Surrogate-model predictions

ZrO2 in P4_2/nmc, tetragonal, vacancy-assisted diffusion of substitutional N on O sites, tetragonal, charge state -1
functional: ML-r2SCAN
migration barrier: 2.28 eV

GaAs, complex formed by an As vacancy defect and a substitutional Se impurity at the As site (VAs–SeAs)
functional: surrogate HSE06
binding energy of the complex (Se_As⁺¹ + Vac_As⁺¹ ⇌ (Se_As-Vac_As)⁺², positive = bound): -0.04 eV

TiO2 in I41/amd, Au migration by the interstitial mechanism, anatase, charge +2
functional: surrogate HSE06
migration barrier: 1.4 eV

HfSiO4 in I4_1/amd, tetragonal, migration of the Mo interstitial, zircon-type, charge state +6
functional: ML-estimated r2SCAN
migration barrier: 1.78 eV

β-Ga2O3 in C2/m, monoclinic, complex formed by a K interstitial and a substitutional Li impurity at the Ga site (K_i–Li_Ga)
functional: ML-estimated HSE06
binding energy of the complex (Li_Ga⁻² + K_i⁺¹ ⇌ (Li_Ga-K_i)⁻¹, positive = bound): 1.6 eV

monoclinic HfO2, complex formed by a Ni interstitial and a Hf vacancy defect (Ni_i–Vac_Hf)
functional: ML-HSE06
binding energy of the complex (neutral pair from neutral constituents, positive = bound): 5.69 eV

GaSb, complex formed by a substitutional Ge impurity at the Ga site and a substitutional Br impurity at the Sb site (GeGa–BrSb)
functional: ML-HSE06
binding energy of the complex (Br_Sb⁺¹ + Ge_Ga⁺¹ ⇌ (Br_Sb-Ge_Ga)⁺², positive = bound): -0.12 eV

GaN, complex formed by a N vacancy defect and a substitutional Se impurity at the N site (VN–SeN)
functional: surrogate HSE06
binding energy of the complex (neutral pair from neutral constituents, positive = bound): 1.23 eV

Al2O3 in R-3c, rhombohedral, migration of the Fe interstitial, corundum, charge state 0
functional: estimated r2SCAN
migration barrier: 2 eV

4H-SiC, complex formed by a substitutional Pd impurity at the C site and a substitutional P impurity at the C site (PdC–PC)
functional: ML-estimated HSE06
binding energy of the complex (P_C⁺¹ + Pd_C⁺¹ ⇌ (P_C-Pd_C)⁺², positive = bound): -0.31 eV

ZnO, complex formed by a substitutional Si impurity at the Zn site and a substitutional I impurity at the O site (SiZn–IO)
functional: surrogate HSE06
remark: shallow levels aren't counted
(+1/+3) thermodynamic transition level above the valence band edge: 2.3 eV

InP, complex formed by a substitutional Te impurity at the P site and a substitutional Ba impurity at the In site (TeP–BaIn)
functional: estimated HSE06
remark: shallow levels aren't counted
(0/+1) thermodynamic transition level above the valence band edge: 0.06 eV

Si, complex formed by a Na interstitial and a H interstitial (Na_i–H_i)
functional: surrogate HSE06
remark: shallow levels aren't counted
(0/+2) thermodynamic transition level above the valence band edge: 0.14 eV

YF3 in Pnma, orthorhombic, vacancy-assisted diffusion of substitutional Se on F sites, orthorhombic, charge state 0
functional: ML-estimated r2SCAN
migration barrier: 1.44 eV

rutile SnO2, complex formed by a substitutional Si impurity at the Sn site and a substitutional Ca impurity at the Sn site (SiSn–CaSn)
functional: ML-HSE06
binding energy of the complex (Fermi level in the middle of the gap, positive = bound): 0.63 eV

GeO2 in P3_121, trigonal, vacancy-assisted diffusion of substitutional Se on O sites, α-quartz, charge state 0
functional: ML-predicted r2SCAN
migration barrier: 3.47 eV

Y2O3 in Ia-3, cubic, migration of the Ni interstitial, bixbyite, charge state +1
functional: surrogate HSE06
migration barrier: 0.96 eV

MgO, migration of the As interstitial, charge state +5
functional: ML-predicted r2SCAN
migration barrier: 3.16 eV

BeO in P6_3mc, hexagonal, migration of the vanadium interstitial, wurtzite, charge state 0
functional: ML-estimated HSE06
migration barrier: 1.44 eV

Al5Y3O12 in Ia-3d, cubic, migration of the Ta interstitial, garnet, charge state +2
functional: estimated r2SCAN
migration barrier: 1.4 eV

InGaAs2 in P-4m2, Be migration by the interstitial mechanism, ordered zinc-blende, charge 0
functional: ML-predicted HSE06
migration barrier: 0.86 eV

AlAs, complex formed by a substitutional Sr impurity at the Al site and a substitutional Ga impurity at the As site (SrAl–GaAs)
functional: ML-HSE06
binding energy of the complex (Ga_As⁰ + Sr_Al⁰ ⇌ (Ga_As-Sr_Al)⁰, positive = bound): 0.85 eV

zinc-blende SiGe in F-43m, N on Si's site next to P on Si's site, an ordered alloy
functional: surrogate HSE06
remark: shallow levels aren't counted
(0/+1) thermodynamic transition level below the conduction band edge: 0.75 eV

ZnGaInO4 in P2/m, monoclinic, complex formed by interstitial O and an In vacancy defect (O_i–Vac_In), long-range-ordered alloy
functional: ML-predicted HSE06
remark: shallow levels aren't counted
(-1/+1) thermodynamic transition level above the valence band edge: 1.19 eV